# Approximate values from a learned model for possibly hypothetical materials (not calculations)

When orthorhombic Y6Mg5Ga (No. 65) is calculated with ML-r²SCAN, the resistivity at 300 K is 58 μΩ cm.

When glassy Co37Si39H24 (2.383 g/cm3) is calculated with ML-r²SCAN+rVV10 (remark: a learned potential made the glass), the formation energy is 0.0 eV/atom.

When In4Te3(010) on top of LaZn(110) is calculated with ML-r²SCAN+rVV10 (remark: this method failed a lab check), the work of separation is 1.4 J/m².

When a (21-31)-oriented surface of hexagonal TaVN2 (No. 187) is calculated with ML-r²SCAN, the adsorption energy of O by r2SCAN is -2.8 eV.

We ran ML-r²SCAN on monoclinic Sr4Au5O10(AsO4) (No. 8) and found that its shear modulus is 22 GPa.

We ran ML-r²SCAN+U on the neutral Te vacancy (V_Te) in tetragonal MnGeTeO6 (No. 102) (tellurium-rich environment) and found that its formation energy is 6.0 eV.

When monolayer GaS in contact with Ta(110) is calculated with ML-r²SCAN+rVV10 with HSE06 band edges (remark: this method failed a lab check), the electron barrier is 1.6 eV.

When the (01-15) surface of MgZrAs2Se6 (R-3m) (from the bulk band edges) is calculated with ML-r²SCAN+rVV10, the ionization potential is 5.4 eV.

When monolayer PbI2 in contact with ZrSiTe is calculated with ML-r²SCAN+rVV10, the unrelaxed work of separation is 0.2 J/m².

When a (100)-oriented surface of monoclinic RaSiAgGe (No. 6) is calculated with ML-r²SCAN, the work function is 2.7 eV.

When NiFe11O18 (P1) is calculated with ML-r²SCAN+U, the hole mass is 4 m_e.

We ran ML-r²SCAN+U on the (010) surface of BiPO4 (P21/c) and found that its surface energy is 0.5 J/m².